- K3SbSe3 (space group P2_13, No. 198): ML-r2SCAN+rVV10 energy offset of the second conduction band from the first 0.00 eV
- ordered Cs0.5K1.5AgAs (space group Pm, No. 6): ML-r2SCAN+rVV10 energy offset of the second conduction band from the first 0.35 eV
- Ba8Sr3LaSi3BiSe20 (space group P-3m1, No. 164): ML-r2SCAN+rVV10 energy offset of the second conduction band from the first 0.10 eV
- Li3Ca2MgIn4AuN6 (space group P-4, No. 81): ML-r2SCAN meta-GGA energy offset of the second conduction band from the first 0.91 eV
- NaLa2IrO6 (space group P2_1/c, No. 14): ML-r2SCAN meta-GGA energy offset of the second conduction band from the first 0.03 eV
- HfNCl (space group Pmmn, No. 59): ML-r2SCAN+rVV10 energy offset of the second conduction band from the first 0.65 eV
- Rb3TlW2Se8 (space group P-1): ML-r2SCAN meta-GGA energy offset of the second conduction band from the first 0.07 eV
- CaYS2F (space group P4/nmm, No. 129): ML-r2SCAN meta-GGA energy offset of the second conduction band from the first 0.64 eV
- Li9NO3 (space group Pm-3m, No. 221): ML-r2SCAN meta-GGA energy offset of the second conduction band from the first 1.62 eV
- Sr8As3P2Au (space group P-1, No. 2): ML-r2SCAN+rVV10 energy offset of the second conduction band from the first 0.13 eV
- ZnBeS2 (space group P-4m2, No. 115): ML-r2SCAN meta-GGA energy offset of the second conduction band from the first 0.40 eV
- Se13H14ClZrO6 (space group P-1, No. 2): ML-r2SCAN+rVV10 energy offset of the second conduction band from the first 0.15 eV